| Crystal | Symmetry | Case | Theory | Remark | Result |
|---|---|---|---|---|---|
| P63/mmc MoS2(0001) on I-42m Cu2ZnGeSe4(001) | - | - | ML-r²SCAN+rVV10 | this method failed a lab check | work of separation 0.40 J m-2 |
| Na2CdO3 (2 1 -1) | Cc, monoclinic | - | ML-r²SCAN+rVV10 | - | surface energy γ 0.74 J m-2 |
| fischesserite (Ag3AuSe2) | - | (3 2 1) surface | ML-r2SCAN | - | ionization potential 5.21 eV |
| NiAs contact to 6H-SiC(0001) | - | - | ML-r²SCAN with HSE06 band edges | this method failed a lab check | electron injection barrier 0.92 eV |
| CaZn6Te2Se5 | P3m1, trigonal | - | ML-HSE06 | - | estimated E_gap 1.50 eV |
| interface of NaSbO3 with KTaO3 on a (001) NdScO3 substrate | - | - | an ML model of a dielectric-dependent hybrid with spin–orbit coupling | this method failed a lab check | conduction-band edge of KTaO3 above that of NaSbO3 1.31 eV |
| interface of β-Al0.25In0.5Ga1.25O3 with β-Ga2O3 on a (−201) β-AlGaO3 substrate | - | - | an ML model of a dielectric-dependent hybrid with spin–orbit coupling | this method failed a lab check | valence-band edge of β-Al0.25In0.5Ga1.25O3 above that of β-Ga2O3 0.43 eV |
| Sc2CdGe2 (1 0 0) | P4/mbm, tetragonal | - | ML-r2SCAN | - | vacuum work function 4.11 eV |
| Zr3NbRu2 (2 1 1) | P4/mmm, tetragonal | - | ML-r2SCAN | - | vacuum work function 3.54 eV |
| Fe contact to In2AsP(001) | - | - | ML-r2SCAN | - | specific interface energy γi 2.72 J m-2 |
| Ca11ZrC24 | P31m | - | ML-r2SCAN | without LO-TO splitting | highest Γ-point phonon frequency 1968 1/cm |
| two-layer CdTl2Se4 | - | - | ML-r²SCAN+rVV10 | this method failed a lab check | work of separation 0.319 J m-2 |
| RhSn contact to AlGaN2(10-10) | - | - | ML-r²SCAN with HSE06 band edges | this method failed a lab check | electron injection barrier 2.21 eV |
| AlGeAs | Imm2, orthorhombic | - | ML-r²SCAN+rVV10 | - | electron effective mass 0.31 m_e |
| ordered Sr1.5Ca0.5PaP3 | C2/m, monoclinic | - | ML-r²SCAN and r²SCAN+rVV10 | - | ε_inf 10.4 |
| SrAl11Si2Ni4 | P6/mmm, hexagonal | - | ML-r2SCAN | - | plasma frequency ωp 4.19 eV |